Estimates, from a fitted model

For each compound: ML-estimated total thermal conductivity [W/(m K)]; ML-estimated formation enthalpy [eV/atom]
Ga5CuS8 is 3.45, -0.9
Ti2V4Cu is 15.9, -0.06
Rb0.7Ag0.3InSe2 is 0.62, -0.9
Y2Rh12P7 is 6.1, -1.0
CsTl3AuI3Cl4 is 0.281, -0.9
Co(SiAl)3 is 24.3, -0.24
GeInAgSe4 (I-4) is 0.78, -0.43
Cu0.9CrNi0.1O2 is 4.22, -1.7
Rb3Bi2I6Br3 is 0.234, -1.1
ScHS is 8.9, -1.5
PCoO3 is 4.10, -2.0
Bi1.75Sb0.25Se3 (R-3m) is 0.89, -0.28
BeGa1.99Cr0.01O4 is 12.3, -2.5
Nd5Sm3O12 is 2.16, -3.8
V3Ag9Ge2Se13S is 0.280, -0.35
AgPSeO is 0.78, -0.69
InClF6 is 1.17, -1.5
MnTe3P is 3.39, -0.26
Rb2SiTeO6 is 2.09, -2.1
PrGdZr2O7 is 1.49, -3.8
Rb2NbAg0.99K0.01S4 is 0.83, -1.1
TaAlS1.2O2.8 is 3.24, -2.6
TlInO2 is 2.93, -1.4
LiY0.99Er0.01F4 is 5.6, -4.1
Ca3La2C5O15F2 is 1.66, -2.7
Li3TaS3.71Se0.29 is 1.46, -1.3
MgMnSnS4 is 1.71, -1.0
ScCuTe2 is 1.97, -0.9
Sr(HO)2 is 8.1, -2.0
Ti0.77Nb0.23Se2 is 2.66, -1.1
AgH is 3.47, 0.19
rhombohedral InGeSe3 (R-3) is 1.49, -0.50